Predictions of a model fitted to DFT for possibly hypothetical materials (not simulated directly):

lead(IV) sulfide (PbS$_2$) (P2) | ML-r²SCAN | mean sound speed 1.57 km/s
Ca$_3$Si$_{12}$H$_3$O$_{28}$ (P-3m1) | ML-r2SCAN+rVV10 | mean sound speed 4.63 km/s